## C14H14CoN8O2 in P2_1/c
ML-r2SCAN+rVV10 shifted to the HSE06 gap results
long-wavelength refractive index: 1.79